Sn3WS6 (space group R3, #146) was studied in ML-r2SCAN, where its shear modulus equals 10.7 GPa.